ML-r2SCAN meta-GGA predicts that amorphous tantalum silicon oxide (Ta0.86Si0.14O2.43) (remark: a learned potential made the glass) has a static relative permittivity εr of 16.
ML-r2SCAN meta-GGA gives amorphous SiSrBON (21.6 at.% Si, 14.8 at.% Sr, 3.6 at.% B, 52.7 at.% O and 7.2 at.% N) (remark: a learned potential made the glass) a static relative permittivity εr of 8.
ML-r2SCAN meta-GGA predicts that amorphous tantalum zirconium niobium oxide (Zr/(Ta+Zr+Nb) = 0.31, Nb/(Ta+Zr+Nb) = 0.07) (remark: a learned potential made the glass) has a static relative permittivity εr of 20.
ML-r2SCAN meta-GGA predicts that amorphous Ta46Si44Cu6Ca4 oxide (remark: a learned potential made the glass) has a static relative permittivity εr of 10.